Compound, Symmetry, Functional, Interband contribution to ε2 at 0.5 eV
Sr2HgIn3, Cm, ML-r2SCAN meta-GGA, 26.1
tetragonal SnNi6Al, #123, ML-r2SCAN meta-GGA, 39.6
tetragonal V2CrNiTa2Al2, #115, ML-r2SCAN meta-GGA, 47
tetragonal Sr2Pd4GaSi3, #115, ML-r2SCAN meta-GGA, 82
tetragonal Mg4Sn3Cu, #123, ML-r2SCAN meta-GGA, 92
ScNiCu, Pnma, ML-r2SCAN meta-GGA, 69
monoclinic MgFe14SnIr4, #10, ML-r2SCAN meta-GGA, 86
monoclinic Ni2Pt4Bi, #12, ML-r2SCAN meta-GGA, 113
hexagonal TbAgSn, #186, ML-r2SCAN meta-GGA, 3.92
TePdZnGa2, I-4m2, ML-r2SCAN meta-GGA, 30.7
monoclinic Mg3In4Sn4, #12, ML-r2SCAN meta-GGA, 170
tetragonal YAlGa5, #123, ML-r2SCAN meta-GGA, 108